Learned estimates of DFT results for possibly hypothetical materials (not calculations)

Calculations on the (001) surface of InBi2O4Cl in P4/mmm with ML-r²SCAN+rVV10 yield an ionization energy of 7.13 eV. With ML-r2SCAN meta-GGA, we obtain for Y2PtGa2 in #156 a formation energy of -0.97 eV/atom. With ML-r²SCAN+rVV10, we obtain for Tl2USnSe4(010) surface in #10 a surface energy of 0.38 J/m2. Calculations on CaPd2In5 in #1 with ML-r2SCAN meta-GGA yield an estimated band gap of 0.00 eV. Calculations on amorphous Hf75Co25 oxide with ML-r2SCAN meta-GGA (remark: a learned potential made the glass) yield a static dielectric constant of 18.7. With ML-r²SCAN+rVV10, we obtain for Mg3ZnGa3B2F23 in C2/m a mean electron effective mass of 0.66 m_e. With ML-r²SCAN+rVV10, we obtain for V2O5 (001) (P21/m)/MoTe2 (0001) (P63/mmc) (remark: this method failed a lab check) a work of separation of 0.36 J/m². With an ML model of the study of a defect (r²SCAN, against HSE06's band edges), we obtain for H at an interstitial site (H_i) in Li2BeCl4 in #62 (remark: further charges may be stable) a defect's formation energy in mid-gap, under the growth that favours it of 2.49 eV. Calculations on amorphous Sb37As13Te36Se14 with ML-r²SCAN with HSE06's shift (remark: a learned potential made the glass; this method failed a lab check) yield an estimated Tauc gap of 0.69 eV. With ML-r²SCAN+rVV10, we obtain for BaSnSb2S6 in #194 a shear modulus of 15.3 GPa. With ML-r2SCAN meta-GGA, we obtain for Nb3Ga2 on a Si (100) substrate an interface energy of 0.90 J/m². Calculations on a-Lu22Sb35Se43 with ML-r²SCAN+rVV10 (remark: a learned potential made the glass) yield a Young's modulus of 36.3 GPa. With an ML model of a dielectric-dependent hybrid + SOC, we obtain for the K0.5Ag0.5Ta0.5Nb0.5O3–CaHfO3 heterointerface on KNbO3(001) (remark: this method failed a lab check) a hole barrier from the first layer into the second of 0.65 eV. With ML-r²SCAN+rVV10, we obtain for amorphous W59Al41 oxide (remark: a learned potential made the glass) a density of 4.85 g/cm³. Calculations on a-As64Ge24Sb12 with ML-r²SCAN+D3 (remark: a learned potential made the glass) yield an estimated gap without tail states of 1.26 eV. With ML-r²SCAN+rVV10 with HSE06 band edges, we obtain for monolayer ZrSe2 on NbN(100) (remark: this method failed a lab check) an electron barrier of 0.21 eV. Calculations on Ga2Hf2O7(11-2) surface in #15 with ML-r2SCAN meta-GGA yield an ionization energy of 7.23 eV. With ML-r²SCAN+rVV10, we obtain for Hg2In2S(10-11) surface in #166 a work function of 4.17 eV. Calculations on NaBa4Ga2B8O18F3 in P42nm with ML-r2SCAN meta-GGA yield a static dielectric constant of 8.3. With ML-r2SCAN meta-GGA, we obtain for DyMgB4(131) surface in #65 a surface energy of 2.00 J/m2. With ML-r2SCAN meta-GGA, we obtain for VRh3 on an InGaAs2 (110) substrate an interface energy of 0.56 J/m². Calculations on La7Sc3Si2Ag4Pd in #6 with ML-r2SCAN meta-GGA yield a formation energy of -0.42 eV/atom. Calculations on amorphous Hf64Ge36 oxynitride with 50% N with ML-r²SCAN+rVV10 (remark: a learned potential made the glass) yield a formation energy of -2.11 eV/atom. Calculations on Ru(0001) on YAlO3(010) (orthorhombic perovskite structure) with ML-r²SCAN+rVV10 with HSE06 band edges yield an electron barrier of 4.05 eV.